Estimates for ideal, clean interfaces

Cu3Au(111)/Na2O(110) stack / estimated r2SCAN+rVV10 (remark: this method failed a lab check: a work of adhesion's change between two substrates) / interface separation energy 1.1 J/m2
monoclinic CuAl(10-1) on top of tetragonal PtS(110) / estimated r2SCAN+rVV10 (remark: this method failed a lab check: work of separation) / work of separation per unit area 2.8 J/m2
hexagonal CuScO2(11-20) on top of tetragonal Ag2ZnSnS4(001) / estimated r2SCAN+rVV10 / work of separation per unit area 0.8 J/m2
trigonal AgScSe2(10-10) on top of trigonal CdAs2O6(10-11) / estimated r2SCAN+rVV10 / work of separation per unit area 1.2 J/m2
cubic Pt(111) on top of cubic K(111) / estimated r2SCAN+rVV10 / work of separation per unit area 1.8 J/m2
cubic Ag(110) on top of hexagonal Co(10-10) / estimated r2SCAN+rVV10 / work of separation per unit area 2.9 J/m2
tetragonal Sr3Ti2O7(001) on top of orthorhombic CaSnO3(010) / estimated r2SCAN+rVV10 / work of separation per unit area 2.8 J/m2
tetragonal MoSi2(110) on top of trigonal Pr2O3(0001) / estimated r2SCAN+rVV10 (remark: this method failed a lab check: work of separation) / work of separation per unit area 1.3 J/m2
tetragonal XeF2(101) on top of orthorhombic GeSe(100) / estimated r2SCAN+rVV10 / work of separation per unit area 0.3 J/m2
R-3m Ti8C5(0001) on P63/mmc Pt2Si3(0001) / estimated r2SCAN+rVV10 / work of separation per unit area 4.3 J/m2
cubic Pt(100) on top of rhombohedral TlBiS2(01-12) / estimated r2SCAN+rVV10 (remark: this method failed a lab check: work of separation) / work of separation per unit area 2.3 J/m2
F-43m NiMnSb(111) on I41/amd ThCl4(100) / estimated r2SCAN+rVV10 (remark: this method failed a lab check: work of separation) / work of separation per unit area 0.5 J/m2